Estimates for ideal, clean interfaces

{"compound": "HoMg(110) [Pm-3m]/Be2C(111) [Fm-3m]", "method": "ML-r²SCAN+rVV10", "remark": "this method failed a lab check: work of separation", "work of separation [J/m²]": 1.28}
{"compound": "Ni(111) [Fm-3m]/Nb2C(100) [Pnma]", "method": "ML-r²SCAN+rVV10", "work of separation [J/m²]": 3.59}
{"compound": "Pmmn TaNi3(001) on Fm-3m MgO(100)", "method": "ML-r²SCAN+rVV10", "remark": "this method failed a lab check: work of separation", "work of separation [J/m²]": 1.08}
{"compound": "TaC(100) [Fm-3m]/La2O2Te(101) [I4/mmm]", "method": "ML-r²SCAN+rVV10", "remark": "this method failed a lab check: work of separation", "work of separation [J/m²]": 0.66}
{"compound": "Co2Si(100) [Pnma]/HfS3(001) [P21/m]", "method": "ML-r²SCAN+rVV10", "remark": "this method failed a lab check: work of separation", "work of separation [J/m²]": 2.04}
{"compound": "DyH2(111) [Fm-3m]/PtSe2(0001) [P-3m1]", "method": "ML-r²SCAN+rVV10", "work of separation [J/m²]": 1.65}
{"compound": "RbLaSe2(11-20) [R-3m]/KrF2(101) [I4/mmm]", "method": "ML-r²SCAN+rVV10", "work of separation [J/m²]": 2.12}
{"compound": "LaCu2(0001) [P6/mmm]/Rb2Se(111) [Fm-3m]", "method": "ML-r²SCAN+rVV10", "remark": "this method failed a lab check: work of separation", "work of separation [J/m²]": 0.45}
{"compound": "Nb(110) [Im-3m]/ScPt3(110) [Pm-3m]", "method": "ML-r²SCAN+rVV10", "work of separation [J/m²]": 5.14}
{"compound": "AgMg(110) on Sn-ended CaSnO3(010) (orthorhombic perovskite structure)", "method": "ML-r²SCAN+rVV10", "remark": "this method failed a lab check: a work of adhesion's change between two substrates", "work of separation [J/m²]": 2.08}
{"compound": "Pd2Si(0001) [P-62m]/Pb(111) [Fm-3m]", "method": "ML-r²SCAN+rVV10", "work of separation [J/m²]": 1.94}
{"compound": "I4/mmm ZrAl3(001) on Pmna PdP2O6(010)", "method": "ML-r²SCAN+rVV10", "remark": "this method failed a lab check: work of separation", "work of separation [J/m²]": 1.45}
{"compound": "HoTe(100) [Fm-3m]/Mo(110) [Im-3m]", "method": "ML-r²SCAN+rVV10", "work of separation [J/m²]": 2.35}
{"compound": "NdMg2(111) [Fd-3m]/Nb3Ge(111) [Pm-3n]", "method": "ML-r²SCAN+rVV10", "work of separation [J/m²]": 2.72}
{"compound": "CoPt(100) [P4/mmm]/WB2(0001) [P63/mmc]", "method": "ML-r²SCAN+rVV10", "work of separation [J/m²]": 5.68}
{"compound": "V(110)/Ti-terminated Ti3SiC2(0001)", "method": "ML-r²SCAN+rVV10", "remark": "this method has passed no lab check, and failed one on pairs that react", "work of separation [J/m²]": 4.43}